Rh$_2$(TeO$_4$)$_3$ (R$\bar{3}$, rhombohedral) by ML-r²SCAN => ε$_0$ − ε$_∞$ 5
Y$_4$Mg$_3$Ir intermetallic (Pmm2, orthorhombic) by ML-r²SCAN => RMS Fermi velocity 3.0 ×10⁵ m/s
BaTe2 (I4/mcm), As on Te's site, in the growth that favours it most by ML-r2SCAN+rVV10 with HSE06 band edges (remark: further charges may be stable) => formation energy (charge -1, Fermi level at VBM) 1.6 eV
Ra3Sc2O5Br2 (I4/mmm) by ML-r²SCAN => formation enthalpy with spin-orbit coupling -3.2 eV/atom
PdSrSeS$_3$ (Pmn2$_1$, orthorhombic) by ML-r2SCAN+rVV10 => formation enthalpy with spin-orbit coupling -1.0 eV/atom
ruthenium iridium oxide Ru$_2$IrO$_7$ (P4/mmm, tetragonal) by ML-r²SCAN => −Re(ε)/Im(ε) at a wavelength of 633 nm 0.4
MnCoIr$_2$ intermetallic (P4/mmm, tetragonal) by ML-r²SCAN => absorption cross section per unit volume of a small sphere in water from 700 to 1350 nm 3.2 μm²/μm³
vanadium tungsten nitride V$_2$WN$_3$ (P$\bar{6}$2m, hexagonal) by ML-r²SCAN => atomic volume 9.1 Å³ per atom
HgCdS2 (Pna21) by ML-r²SCAN => hole polaron binding energy 37 meV
strontium copper germanide Sr$_3$Cu$_2$Ge$_4$ (C2/m, monoclinic) by ML-r²SCAN => solar absorptance at zero transmittance 55 %
LiSmCoWO$_6$ (P2$_1$, monoclinic) by ML-r2SCAN+rVV10 (remark: 4f moments left out) => max. atomic moment 2.5 Bohr magnetons
sodium manganese telluride Na$_6$MnTe$_4$ (P6$_3$mc, hexagonal), Na vacancy by ML-DD-RSH-CAM (remark: further charges may be stable) => (0/-1) charge transition level below the CBM 2.3 eV